Properties predicted by machine learning (not simulated directly)

Calculations on a film of orthorhombic Fe<sub>3</sub>C(110) on orthorhombic ScAlN<sub>2</sub>(100) [wurtzite (11-20)], lattice match 4 with ML-r2SCAN+rVV10 with HSE06 band edges (remark: this method failed a lab check) yield a Schottky barrier height for electrons of 2.0 eV. With ML-r2SCAN+rVV10 with HSE06 band edges, we obtain for a film of trigonal TiTe<sub>2</sub>(0001) on trigonal CaCd<sub>2</sub>P<sub>2</sub>(10-11) (remark: this method failed a lab check) a Schottky barrier height for electrons of 1.6 eV. Calculations on a film of cubic Pd<sub>3</sub>Sn(110) on cubic CsBr(110), lattice match 2 with ML-r2SCAN+rVV10 with HSE06 band edges (remark: this method failed a lab check) yield a Schottky barrier height for electrons of 2.5 eV. Calculations on a film of cubic LiZn(100) on monoclinic AlGa<sub>3</sub>N<sub>4</sub>(010) [wurtzite (11-20)] with ML-r2SCAN+rVV10 with HSE06 band edges (remark: this method failed a lab check) yield a Schottky barrier height for electrons of 1.6 eV. With ML-r2SCAN+rVV10 with HSE06 band edges, we obtain for a film of orthorhombic NiSi(001) on cubic BaS(100) (remark: this method failed a lab check) a Schottky barrier height for electrons of 0.6 eV. With ML-r2SCAN+rVV10 with HSE06 band edges, we obtain for a film of tetragonal TiAl(101) on rhombohedral Bi<sub>2</sub>Se<sub>3</sub>(0001) (remark: this method failed a lab check) a Schottky barrier height for electrons of -0.7 eV. Calculations on a film of cubic BaMoO<sub>3</sub>(110) on tetragonal ZnSnP<sub>2</sub>(110) with ML-r2SCAN+rVV10 with HSE06 band edges (remark: this method failed a lab check) yield a Schottky barrier height for electrons of 0.9 eV. With ML-r2SCAN+rVV10 with HSE06 band edges, we obtain for Fm-3m Rh(100) on Pa-3 PtAs2(100) (remark: this method failed a lab check) a Schottky barrier height for electrons of 0.3 eV. With ML-r2SCAN+rVV10 with HSE06 band edges, we obtain for I41md NbP(001) on Cmc21 BaZnF4(010) (remark: this method failed a lab check) a Schottky barrier height for electrons of 0.8 eV. With ML-r2SCAN+rVV10 with HSE06 band edges, we obtain for P4/mmm TiAl(101) on Pmc21 AlGaN2(100) [wurtzite (11-20)] (remark: this method failed a lab check) a Schottky barrier height for electrons of 1.7 eV. With ML-r2SCAN+rVV10 with HSE06 band edges, we obtain for a film of orthorhombic Ni<sub>2</sub>Si(100) on ε-GaSe(0001), lattice match 2 (remark: this method failed a lab check) a Schottky barrier height for electrons of 0.5 eV. With ML-r2SCAN+rVV10 with HSE06 band edges, we obtain for a film of cubic Co<sub>2</sub>MnSi(110) on α-SeO<sub>2</sub>(100) (remark: this method failed a lab check) a Schottky barrier height for electrons of 2.2 eV. Calculations on a film of B2 HoHg(110) on hexagonal Na<sub>3</sub>As(10-11) with ML-r2SCAN+rVV10 with HSE06 band edges (remark: this method failed a lab check; 4f levels left out) yield a Schottky barrier height for electrons of -0.4 eV. With ML-r2SCAN+rVV10 with HSE06 band edges, we obtain for a film of hexagonal SrPd<sub>5</sub>(10-10) on tetragonal GeO<sub>2</sub>(110), lattice match 2 (remark: this method failed a lab check) a Schottky barrier height for electrons of 0.3 eV. With ML-r2SCAN+rVV10 with HSE06 band edges, we obtain for a film of cubic Pd<sub>3</sub>Sn(100) on rhombohedral YOF(0001) (remark: this method failed a lab check) a Schottky barrier height for electrons of 3.5 eV. With ML-r2SCAN+rVV10 with HSE06 band edges, we obtain for a film of orthorhombic V<sub>2</sub>B<sub>3</sub>(111) on orthorhombic Sb<sub>2</sub>S<sub>3</sub>(101) (remark: this method failed a lab check) a Schottky barrier height for electrons of 0.7 eV.